ML estimates for known or invented materials (not first-principles results):

[ML-r2SCAN+rVV10] a-(ZrO₂)₀.₆₃₂(TiO₂)₀.₃₁₆(Ta₂O₅)₀.₀₅₃ (remark: a learned potential made the glass): density = 5.40 g/cm³
[ML-DFT-r2SCAN] AlFe₂Sc (space group Fm3̄m), (110) face: surface energy = 1.41 J/m2
[ML-r2SCAN+rVV10 with HSE06 band edges] HoTl(110)/Si(100) stack (remark: this method failed a lab check; 4f levels left out): electron barrier = 0.42 eV
[ML-r2SCAN+rVV10] a-(SiO₂)₀.₅₀₆(ZnO)₀.₃₁₈(Y₂O₃)₀.₁₃₅(B₂O₃)₀.₀₄₁ (remark: a learned potential made the glass): Young's modulus = 82 GPa
[ML-DFT-r2SCAN] CrHf₆In₃La₂Pt₂ (space group P4/mbm): plasma frequency = 2.30 eV
[ML-r2SCAN+rVV10 with HSE06 band edges] Ag3PS4 (space group Pmn21), Ag vacancy, in the growth that favours it most (remark: further charges may be stable): formation energy with Fermi level in mid gap = -0.24 eV
[ML-r2SCAN+rVV10] SSe₂Sr₃ (space group Cc): energy of formation = -2.25 eV/atom
[ML-r2SCAN+rVV10] CsPo₄Sm (space group P4/nbm): shear modulus = 14.7 GPa
[ML-r2SCAN, quasi-harmonic to first order] Ge₉InMg₃N₄Ti₃ (space group Pm3̄m): mean linear thermal expansion at 300 K by r2SCAN = 13.8 10⁻⁶/K
[ML-DFT-PBEsol] B₁₁In₂Ta₁₇Zn₃ (space group P2/m): energy of formation = -0.56 eV/atom
[ML-DFT-r2SCAN] TaRuPd2 (space group I4/mmm): shear modulus = 109 GPa
[an ML model of a dielectric-dependent hybrid + SOC] La0.5Bi0.5Al0.25Sc0.75O3/La0.5Y0.5LuO3 on SrHf0.25Ti0.75O3(001) (remark: this method failed a lab check): hole barrier from the first layer into the second = 0.20 eV